Machine-learning estimates, not calculations

At the ML-HSE06 level, interstitial beryllium complexed with copper at an interstitial site (Be_{i}–Cu_{i}) in wurtzite beryllium oxide (remark: shallow levels aren't counted) shows a (3+/1+) transition level above the valence band of 4.99 eV. At the ML-predicted HSE06 level, carbon at an interstitial site complexed with lithium at an interstitial site (C_{i}–Li_{i}) in baddeleyite (zirconia) (remark: shallow levels aren't counted) shows a (5+/2+) transition level above the valence band of 2.66 eV. According to ML-predicted HSE06, silver incorporated on the hafnium sublattice complexed with phosphorus incorporated on the hafnium sublattice (Ag_{Hf}–P_{Hf}) in monoclinic hafnium oxide in P21/c (remark: shallow levels aren't counted) has a (2+/1+) double donor level above the valence band of 0.27 eV. According to ML-estimated HSE06, tin incorporated on the germanium sublattice complexed with carbon at an interstitial site (Sn_{Ge}–C_{i}) in rutile germanium dioxide (remark: shallow levels aren't counted) has a (1+/0) donor level above the valence band of 2.94 eV. At the ML-estimated HSE06 level, calcium incorporated on the aluminum sublattice complexed with manganese incorporated on the aluminum sublattice (Ca_{Al}–Mn_{Al}) in aluminum nitride (remark: shallow levels aren't counted) shows a (2+/1+) double donor level above the valence band of 0.1 eV. At the ML-estimated HSE06 level, Be on Si's site next to interstitial Ni in 3C-SiC in F-43m (remark: shallow levels aren't counted) shows a (0/1-) acceptor level above the valence band of 1.48 eV. According to ML-HSE06, a substitutional rhenium atom complexed with manganese at an interstitial site (Re_{Si}–Mn_{i}) in silicon (remark: shallow levels aren't counted) has a (2+/1+) double donor level above the valence band of 0.54 eV. According to ML-HSE06, an yttrium-vacancy complex (Y_{C}–Va_{C}) in cubic diamond (carbon) (remark: shallow levels aren't counted) has a (2-/3-) triple acceptor level above the valence band of 4.5 eV. According to estimated HSE06, copper incorporated on the molybdenum sublattice complexed with tungsten incorporated on the molybdenum sublattice (Cu_{Mo}–W_{Mo}) in molybdenite (molybdenum disulfide) in P63/mmc (remark: shallow levels aren't counted) has a (0/1-) acceptor level above the valence band of 0.27 eV. According to estimated HSE06, C on O's site next to Si on O's site in hexagonal La2O3 in P-3m1 (remark: shallow levels aren't counted) has a (4+/2+) transition level above the valence band of 2.64 eV. According to ML-HSE06, aluminum incorporated on the gallium sublattice complexed with gallium on the arsenic site (Al_{Ga}–Ga_{As}) in gallium arsenide (remark: shallow levels aren't counted) has a (1-/2-) double acceptor level above the valence band of 0.87 eV. At the ML-predicted HSE06 level, hafnium incorporated on the aluminum sublattice complexed with copper at an interstitial site (Hf_{Al}–Cu_{i}) in alpha-alumina (remark: shallow levels aren't counted) shows a (3+/2+) triple donor level above the valence band of 2.15 eV.